Cd(0001) on TaSi2(0001) (C40 structure) by ML-r2SCAN+rVV10 (remark: this method failed a lab check) -> work of separation 1.8 J/m²
trigonal GaSi18As6 [P-31m] by ML-r2SCAN, quasi-harmonic to first order -> mean linear thermal expansion at 300 K by r2SCAN 9 10⁻⁶/K
Ag7HgHfTa7O24 [R3] by ML-r2SCANh -> static dielectric constant 78
orthorhombic Ca2Si(100)/orthorhombic Ge2ON2(100) interface by ML-r2SCAN+rVV10 (remark: this method failed a lab check) -> work of separation 3.3 J/m²
amorphous Sc0.9Ta0.1O1.6/4H-SiC gate stack by ML-r2SCAN with hybrid band edges (remark: a learned potential made the glass; this method failed a lab check) -> electron barrier 0.5 eV
monoclinic Ni2CoMoO6 [Cc], V_Co[0] defect, Co-rich by ML-r2SCAN -> formation energy 3.1 eV
hexagonal Ba2Cu6P3 [P-62m] by ML-r2SCAN -> shear modulus 32 GPa
Pd [Im-3m], dilute Y solute by ML-r2SCAN -> heat of solution from its element -3.5 eV
rhombohedral NiPd(BO3)2 [R-3] by ML-HSE06 -> predicted band gap 3.0 eV
HeAs2O3 [Fd-3m], (100) surface by ML-r2SCAN+rVV10 -> ionization potential 6.5 eV
amorphous Nb0.9Ti0.1O2.45/MoS2 monolayer gate stack by ML-r2SCAN with hybrid band edges (remark: a learned potential made the glass; this method failed a lab check) -> electron barrier 0.4 eV
C10H9ISb4OS [P-1] by ML-HSE06 -> predicted band gap 2.5 eV